Approximate values: calculated results with some random noise added.

Here the binding energy (> 0 is attractive) for neutral defects for Ti_Hf–Y_Hf in o-HfO2 (Pca21) is given by approximate HSE as about -0.06 eV.
Modelling tungsten in platinum at 750 K with approximate r²SCAN, one finds that the Gibbs free energy of grain boundary segregation is -0.02 eV.
Q: What is the approximate r²SCAN E(+1/0) - E_VBM for B on C's site next to P on Si's site in 3C-SiC (F-43m)? A: about 0.0 eV.
The approximate r2SCAN+rVV10 work of separation W_sep for Pnnm Ti2Se(100) on Pm-3n V3Sn(100) is 3.04 J/m².
The entry for Fe_Ga–F_i in hexagonal GaN (remark: Fe_Ga–F_i(+1) can rearrange into a lower defect; Fe_Ga–F_i can rearrange into a lower defect; F_i can rearrange into a lower defect) records the approximate HSE binding energy (> 0 is attractive) for Fe_Ga^0 + F_i^+1 ⇌ (Fe_Ga-F_i)^+1 as -0.16 eV.
The value we adopt for the approximate r2SCAN+rVV10 work of separation W_sep of cubic HfC(100)/hexagonal WSe2(0001) (remark: this method failed a lab check: work of separation) is 0.16 J/m².
Within the approximate r2SCAN+rVV10 approximation, the work of separation W_sep for fcc Cu(100)/orthorhombic CuSe2(010) takes the value about 1.00 J/m².
If you need the ΔE_v (HfS2 relative to SnO) for SnO on HfS2 (remark: this method failed a lab check: barrier for holes), approximate r2SCAN+rVV10 with HSE06 band edges gives about -0.74 eV.
Going by approximate HSE, the E_seg (relative to bulk In0.5Al0.5P) for Mn in place of Al, Ga or In at the interface of In0.5Al0.5P on In0.5Ga0.5P(001) (1.55×10¹⁴ per cm²) should be -0.05 eV.
This section concerns F_O–Sr_Hf in monoclinic HfO2 (remark: at or just beyond a band edge in HSE06), whose E(-1/-2) - E_VBM in approximate PBE0 is about 5.92 eV.
The highest saddle-point energy for solute jumps obtained with approximate r²SCAN for F migration by the vacancy mechanism in ZnO (P63mc, wurtzite, on O's site, paired with a vacancy of O, charge +3) (remark: The guest and the vacancy have formal charges of one sign, so they may repel, and be kept together only by the definition; The lowest form's or the saddle's largest moves, in the smaller cell and then in HSE06, add up to over 0.8 Å, so HSE06's value is less sure) is 0.29 eV.
Note on C_O in α-quartz SiO2: E_CBM - E(0/-1) with approximate HSE is 2.58 eV.
Here the segregation energy from bulk Si for beryllium substituted for germanium or silicon at the interface of Ge grown on Si(111) (1.95×10¹⁴ atoms/cm²) is given by approximate r²SCAN as about -1.2 eV.
We consider Si_Hf–W_Hf in monoclinic ZrHfO4 (Pc, ordered alloy phase) (remark: some electrons of Si_Hf–W_Hf(-3) may be the host's own), for which the approximate PBE0 E(-1/-3) - E_VBM is 5.70 eV.
Using approximate r²SCAN, we find that the lowest obtained energy ΔE_min at 4.5 Å defect spacing and charge -2, measured from the closest-pair configuration for C on N's site next to C on N's site in wurtzite GaN (P63mc) is about -0.20 eV.
The predicted ΔE_c (PbSn0.5Ti0.5O3 relative to Sr0.5Pb0.5Zr0.75Ti0.25O3) for the Sr0.5Pb0.5Zr0.75Ti0.25O3–PbTi0.5Sn0.5O3 heterointerface on PbSn0.5Ti0.5O3(001) (remark: this method failed a lab check: barrier for electrons), using approximate dielectric-dependent hybrid with spin–orbit coupling, is about -0.26 eV.
